Surrogate-model predictions

formula, symmetry, case, functional, result
2H-MoS2, P63/mmc, interstitial K next to interstitial N, ML-predicted DFT-HSE06, "binding energy Eb ((K_{i}-N_{i})^{×} formed from K_{i}^{•} + N_{i}′, > 0 is attractive) 0.9 eV"
hexagonal germania, -, Hf-As pair (Hf_{Ge}–As_{O}), ML-predicted DFT-HSE06, "binding energy Eb ((As_{O}-Hf_{Ge})^{••••} formed from As_{O}^{•••} + Hf_{Ge}^{•}, > 0 is attractive) 1.58 eV"
4H-silicon carbide, -, Ni-Ti pair (Ni_{i}–Ti_{Si}), ML-predicted DFT-HSE06, "binding energy Eb ((Ti_{Si}-Ni_{i})^{•} formed from Ti_{Si}^{×} + Ni_{i}^{•}, > 0 is attractive) 0.5 eV"
α-aluminum oxide, R-3c, vacancy-Fe pair (V_{Al}–Fe_{Al}), ML-predicted DFT-HSE06, "binding energy Eb ((Fe_{Al}-V_{Al})′ formed from Fe_{Al}^{×} + V_{Al}′, > 0 is attractive) 1.25 eV"
zinc-blende ZnSe, F-43m, O-Ag pair (O_{Se}–Ag_{Zn}), surrogate DFT-HSE06, "binding energy Eb (Fermi level in the middle of the gap, > 0 is attractive) 0.37 eV"
wurtzite zinc(II) oxide, -, N-C pair (N_{i}–C_{O}), estimated DFT-HSE06, "binding energy Eb (Fermi level at the valence band maximum, > 0 is attractive) 2.43 eV"
ordered Hf0.5Zr0.5O2, Pc, "F-Be pair (F_{O}–Be_{Hf}), chemically ordered alloy", surrogate DFT-HSE06, "binding energy Eb (neutral pair from neutral constituents, > 0 is attractive) 4.79 eV"
rhombohedral LaAlO3, R-3c, Lu on La's site next to a vacancy of O, surrogate DFT-HSE06, "binding energy Eb ((Lu_{La}-V_{O})^{••} formed from Lu_{La}^{×} + V_{O}^{••}, > 0 is attractive) 0.16 eV"
wurtzite gallium(III) nitride, P63mc, Mn-C pair (Mn_{i}–C_{N}), surrogate DFT-HSE06, "binding energy Eb (neutral pair from neutral constituents, > 0 is attractive) 2.67 eV"
HfSiO4, I41/amd, Cu on Hf's site next to interstitial F, surrogate DFT-HSE06, "binding energy Eb (Fermi level at the conduction band minimum, > 0 is attractive) -0.77 eV"
zinc-blende indium(III) phosphide, F-43m, Si-Ba pair (Si_{In}–Ba_{In}), surrogate DFT-HSE06, "binding energy Eb ((Ba_{In}-Si_{In})^{×} formed from Ba_{In}′ + Si_{In}^{•}, > 0 is attractive) 0.62 eV"
IGZO, P2/m, "O-vacancy pair (O_{i}–V_{Ga}), chemically ordered alloy", surrogate DFT-HSE06, "binding energy Eb ((V_{Ga}-O_{i})′′ formed from V_{Ga}′′ + O_{i}^{×}, > 0 is attractive) 1.55 eV"
carbon, Fd-3m, Ni-Al pair (Ni_{i}–Al_{C}), ML-predicted DFT-HSE06, "binding energy Eb ((Al_{C}-Ni_{i})′ formed from Al_{C}′ + Ni_{i}^{×}, > 0 is attractive) 0.63 eV"
α-germanium, -, Be-Ag pair (Be_{Ge}–Ag_{Ge}), surrogate DFT-HSE06, "binding energy Eb (neutral pair from neutral constituents, > 0 is attractive) 0.77 eV"
zinc-blende gallium(III) arsenide, F-43m, Te-Mn pair (Te_{As}–Mn_{Ga}), surrogate DFT-HSE06, "binding energy Eb ((Mn_{Ga}-Te_{As})^{×} formed from Mn_{Ga}′ + Te_{As}^{•}, > 0 is attractive) 0.59 eV"
hafnia, Pca21, C-Sn pair (C_{i}–Sn_{Hf}), ML-DFT-HSE06, "binding energy Eb ((Sn_{Hf}-C_{i})′′ formed from Sn_{Hf}^{×} + C_{i}′′, > 0 is attractive) 0.64 eV"
zinc-blende Si0.5Ge0.5, F-43m, "Sr-Au pair (Sr_{Si}–Au_{Si}), chemically ordered alloy", ML-estimated DFT-HSE06, "binding energy Eb (neutral pair from neutral constituents, > 0 is attractive) 0.52 eV"
2H-tungsten disulphide, P63/mmc, Ti-As pair (Ti_{W}–As_{W}), ML-predicted DFT-HSE06, "binding energy Eb (neutral pair from neutral constituents, > 0 is attractive) 0.1 eV"
β-Ga2O3, C2/m, Nb on Ga's site next to a vacancy of O, ML-estimated DFT-HSE06, "binding energy Eb (neutral pair from neutral constituents, > 0 is attractive) 0.18 eV"
m-zirconium dioxide, -, W-Cl pair (W_{Zr}–Cl_{O}), ML-estimated DFT-HSE06, "binding energy Eb ((Cl_{O}-W_{Zr})^{×} formed from Cl_{O}^{•} + W_{Zr}′, > 0 is attractive) 0.8 eV"
cassiterite (stannic oxide), -, B-Al pair (B_{Sn}–Al_{Sn}), ML-predicted DFT-HSE06, "binding energy Eb (Fermi level at the conduction band minimum, > 0 is attractive) -0.26 eV"
zircon (ZrSiO4), -, Li-Ga pair (Li_{Zr}–Ga_{Zr}), estimated DFT-HSE06, "binding energy Eb ((Ga_{Zr}-Li_{Zr})′′′ formed from Ga_{Zr}′ + Li_{Zr}′′, > 0 is attractive) -0.12 eV"
diamond cubic silicon, -, K-Au pair (K_{i}–Au_{Si}), ML-predicted DFT-HSE06, "binding energy Eb ((Au_{Si}-K_{i})^{×} formed from Au_{Si}′ + K_{i}^{•}, > 0 is attractive) 0.71 eV"
w-aluminum nitride, -, Ti-P pair (Ti_{Al}–P_{Al}), surrogate DFT-HSE06, "binding energy Eb ((P_{Al}-Ti_{Al})′′ formed from P_{Al}′′ + Ti_{Al}^{×}, > 0 is attractive) 1.01 eV"
rock-salt magnesia, -, Li-Hf pair (Li_{Mg}–Hf_{Mg}), ML-predicted DFT-HSE06, "binding energy Eb (Fermi level in the middle of the gap, > 0 is attractive) 1.01 eV"
zinc-blende cadmium telluride, F-43m, C-B pair (C_{Cd}–B_{Cd}), ML-DFT-HSE06, "binding energy Eb (neutral pair from neutral constituents, > 0 is attractive) 0.3 eV"
α-quartz silicon dioxide, -, S-Cd pair (S_{O}–Cd_{Si}), ML-predicted DFT-HSE06, "binding energy Eb ((Cd_{Si}-S_{O})^{••} formed from Cd_{Si}^{•} + S_{O}^{•}, > 0 is attractive) 5.82 eV"
cubic yttria, Ia-3, vacancy-Lu pair (V_{Y}–Lu_{Y}), surrogate DFT-HSE06, "binding energy Eb ((Lu_{Y}-V_{Y})′′′ formed from Lu_{Y}^{×} + V_{Y}′′′, > 0 is attractive) 0.07 eV"
CuAu-type In0.5Ga0.5As, -, "Ti-Sb pair (Ti_{Ga}–Sb_{Ga}), chemically ordered alloy", ML-DFT-HSE06, "binding energy Eb ((Sb_{Ga}-Ti_{Ga})^{•••} formed from Sb_{Ga}^{••} + Ti_{Ga}^{•}, > 0 is attractive) -0.52 eV"
α-stannous oxide, P4/nmm, C-Br pair (C_{O}–Br_{O}), ML-estimated DFT-HSE06, "binding energy Eb ((Br_{O}-C_{O})^{•} formed from Br_{O}^{•} + C_{O}^{×}, > 0 is attractive) 0.39 eV"
c-boron arsenide, -, Si-Fe pair (Si_{B}–Fe_{B}), estimated DFT-HSE06, "binding energy Eb ((Fe_{B}-Si_{B})^{••} formed from Fe_{B}^{•} + Si_{B}^{•}, > 0 is attractive) -0.26 eV"
beta-Si3N4, P63/m, Al on Si's site next to Sb on Si's site, ML-DFT-HSE06, "binding energy Eb ((Al_{Si}-Sb_{Si})^{•} formed from Al_{Si}^{×} + Sb_{Si}^{•}, > 0 is attractive) 0.09 eV"